intermetallic Ca2Fe3Al [R-3m] by ML-r2SCAN → plasma frequency 2.9 eV
Ir3Be/zirconia stack by ML-r2SCAN (remark: a learned potential made the glass; this method failed a lab check) → effective work function 4.6 eV
SiSeS [P21/c], Au on Si's site, in the growth that favours it most by ML-r2SCAN+rVV10 with HSE06 band edges (remark: further charges may be stable) → formation energy with Fermi level in mid gap 2.0 eV
C4H2RbP3O [P21] by ML-r2SCAN+rVV10 → mean electron effective mass 3 electron masses
Sr2SnS4(010) (Ama2)/aluminum nitride (10-10) (P63mc) heterostructure by ML-r2SCAN+rVV10 with HSE06 band edges → valence offset (film less substrate) 0.3 eV
a-Si-Al-O-N (cation ratio Si:Al = 54:46, N/(N+O) = 0.22) by ML-r2SCAN (remark: a learned potential made the glass) → estimated gap with tail states 3.7 eV
cesium potassium indium chloride CsK4InCl6 [P1] by ML-r2SCAN+rVV10 → bulk modulus 18 GPa
MnTiS3 in bilayer form by ML-r2SCAN+rVV10 (remark: this method failed a lab check) → work of separation 0.35 J/m²
PbPO3F in bilayer form by ML-r2SCAN+rVV10 (remark: this method failed a lab check) → work of separation 0.35 J/m²
Sc3HfN4 [Cmmm] by ML-r2SCAN → shear modulus 182 GPa
Rh (metallic rhodium) [P63/mmc], gallium dissolved at low concentration by ML-r2SCAN → heat of solution from its element -1.2 eV
a-Si-Al-O-N (cation ratio Si:Al = 75:25, N/(N+O) = 0.5) by ML-r2SCAN with HSE06's shift (remark: a learned potential made the glass; this method failed a lab check) → estimated Tauc gap 5.2 eV
amorphous Co79Nb16Zr5 by ML-r2SCAN (remark: a learned potential made the glass) → density 8.8 g/cm³
Ba2InSe5Te [Cmc21] by ML-r2SCAN+rVV10 → formation energy -1.3 eV per atom
intermetallic Y2Mg2In [P4/mbm], (211)-oriented surface by ML-r2SCAN → work function 3.5 eV
a-TiSiTaOx (Ti:Si:Ta = 71:20:9) by ML-r2SCAN (remark: a learned potential made the glass) → estimated gap with tail states 2.9 eV
amorphous SiO2/HfO2 with an oxide layer of 50% Rb and 50% Y by ML-r2SCAN (remark: a learned potential made the glass; this method failed a lab check; the HfO2 is largely crystalline) → threshold shift -1.26 V
zirconium titanium oxide Zr2TiO6 [P42/mnm] by ML-r2SCAN+rVV10 → hole mass 1.9 m_e
InGa3N4(010) (Cm) [wurtzite (11-20)] on top of strontium zirconate (110) (Pm-3m) by ML-r2SCAN+rVV10 (remark: this method failed a lab check) → work of separation 2.0 J/m²
β-Ga2O3(-201)/ruthenium diboride interface by ML-r2SCAN with HSE06 band edges (remark: this method failed a lab check) → electron barrier -0.1 eV
lithium zirconium tungsten oxide Li2ZrWO6 [R3] by ML-HSE06 → electronic permittivity 4.4
SSeSn [I212121], (100)-oriented surface by ML-r2SCAN+rVV10 → ionization potential 6.2 eV
intermetallic NdCdGa [P-6m2] by ML-r2SCAN → plasma frequency 3.5 eV
intermetallic MnIr2Pt [I-4m2] by ML-r2SCAN → formation energy -0.3 eV per atom